RbTlSe$_5$ (#60), Se interstitial, under the most favorable growth conditions for the defect
functional: ML-r2SCAN+rVV10 with HSE06 band edges
remark: further charges may be stable
formation energy (E$_F$ = E$_g$/2): 0.6 eV

silicon(IV) sulfide (SiS$_2$) (#122), Sb dopant on a Si site
functional: an ML model of the study of a defect (r2SCAN, against HSE06's band edges, with one trapped carrier's self-interaction removed)
remark: further charges may be stable
ΔE$_f$ of the defect at midgap under optimal growth conditions for its formation: 1.3 eV

Ba2SeS (R-3m), F on Se's site, in the growth that favours it most
functional: ML-r2SCAN+rVV10 with HSE06 band edges
remark: further charges may be stable
formation energy (E$_F$ = E$_g$/2): -0.6 eV

BaLaAuTeSe$_2$ (#63), Co dopant on a La site, under the most favorable growth conditions for the defect
functional: ML-r2SCAN+rVV10 with HSE06 band edges
remark: further charges may be stable
formation energy (E$_F$ = E$_g$/2): 1.2 eV

Bi2Se3 (C2/m), Na on Bi's site, in the growth that favours it most
functional: ML-r2SCAN+rVV10 with HSE06 band edges
remark: further charges may be stable
formation energy (E$_F$ = E$_g$/2): 0.8 eV

Ta$_2$CO$_7$ (#2), Ta on the C site, under the most favorable growth conditions for the defect
functional: ML-r2SCAN with HSE06 band edges
remark: further charges may be stable
formation energy (E$_F$ = E$_g$/2): 0.4 eV

Ba$_3$Al$_4$O$_9$ (#2), Zr dopant on a Ba site, under the most favorable growth conditions for the defect
functional: ML-r2SCAN with HSE06 band edges
remark: further charges may be stable
formation energy (E$_F$ = E$_g$/2): -0.5 eV

La$_2$As$_4$Cl$_3$O$_7$ (#118), Ba dopant on a La site, under the most favorable growth conditions for the defect
functional: ML-r2SCAN with HSE06 band edges
remark: further charges may be stable
formation energy (E$_F$ = E$_g$/2): 0.5 eV

disilicon dinitride oxide (Si$_2$ON$_2$) (#36), K in an interstitial position
functional: an ML model of the study of a defect (r2SCAN, against HSE06's band edges)
remark: further charges may be stable
ΔE$_f$ of the defect at midgap under optimal growth conditions for its formation: 1.4 eV

strontium yttrate (SrY$_2$O$_4$) (#227), Y on the Sr site, under the most favorable growth conditions for the defect
functional: ML-r2SCAN with HSE06 band edges
remark: further charges may be stable
formation energy (E$_F$ = E$_g$/2): -1.3 eV

In$_7$GaP$_8$ (#216), Sn dopant on an In site, under the most favorable growth conditions for the defect
functional: ML-r2SCAN+rVV10 with HSE06 band edges
remark: further charges may be stable
formation energy (E$_F$ = E$_g$/2): -0.2 eV

Bi3GaS6 (Cmc21), S on Ga's site, in the growth that favours it most
functional: ML-r2SCAN+rVV10 with HSE06 band edges
remark: further charges may be stable
formation energy (E$_F$ = E$_g$/2): 1.1 eV

scandium(III) oxide (Sc$_2$O$_3$) (#2), Sc interstitial, under the most favorable growth conditions for the defect
functional: ML-r2SCAN with HSE06 band edges
remark: further charges may be stable
formation energy (E$_F$ = E$_g$/2): -1.2 eV

MgTa$_2$Te$_3$ (#193), Ni in an interstitial position
functional: an ML model of the study of a defect (r2SCAN, against HSE06's band edges)
remark: further charges may be stable
ΔE$_f$ of the defect at midgap under optimal growth conditions for its formation: 1.5 eV

lithium niobite (LiNbO$_2$) (#160), C dopant on an O site, under the most favorable growth conditions for the defect
functional: ML-r2SCAN with HSE06 band edges
remark: further charges may be stable
formation energy (E$_F$ = E$_g$/2): 1.8 eV

AuGaS$_2$ (#122), Au interstitial, under the most favorable growth conditions for the defect
functional: ML-r2SCAN with HSE06 band edges
remark: further charges may be stable
formation energy (E$_F$ = E$_g$/2): 1.2 eV

Bi$_2$SnS$_4$ (#62), S vacancy, under the most favorable growth conditions for the defect
functional: ML-r2SCAN with HSE06 band edges
remark: further charges may be stable
formation energy (E$_F$ = E$_g$/2): 0.5 eV

MgAs$_4$ (#92), Pb dopant on an As site, under the most favorable growth conditions for the defect
functional: ML-r2SCAN with HSE06 band edges
remark: further charges may be stable
formation energy (E$_F$ = E$_g$/2): 0.8 eV

CaYCuTeSe$_2$ (#63), Li dopant on a Ca site, under the most favorable growth conditions for the defect
functional: ML-r2SCAN+rVV10 with HSE06 band edges
remark: further charges may be stable
formation energy (E$_F$ = E$_g$/2): 0.1 eV

BeGeAsP (#9), Os dopant on a Ge site
functional: an ML model of the study of a defect (r2SCAN, against HSE06's band edges)
remark: further charges may be stable
ΔE$_f$ of the defect at midgap under optimal growth conditions for its formation: 2.5 eV

Li2Ag4Te3 (P21/c), interstitial Te, in the growth that favours it most
functional: ML-r2SCAN+rVV10 with HSE06 band edges
remark: further charges may be stable
formation energy (E$_F$ = E$_g$/2): 1.6 eV

KBa$_2$(BO$_3$)Cl$_2$ (#155), K vacancy, under the most favorable growth conditions for the defect
functional: ML-r2SCAN with HSE06 band edges
remark: further charges may be stable
formation energy (E$_F$ = E$_g$/2): 0.0 eV

KRbS (#129), Sr dopant on a K site, under the most favorable growth conditions for the defect
functional: ML-r2SCAN+rVV10 with HSE06 band edges
remark: further charges may be stable
formation energy (E$_F$ = E$_g$/2): -0.4 eV

Cd$_2$CaWO$_6$ (#14), Cd vacancy, under the most favorable growth conditions for the defect
functional: ML-r2SCAN with HSE06 band edges
remark: further charges may be stable
formation energy (E$_F$ = E$_g$/2): 1.8 eV